# Predictions of a model fitted to DFT for possibly hypothetical materials

## AgScZrS4 in Imma
ML-r²SCAN results
refractive index: 2.85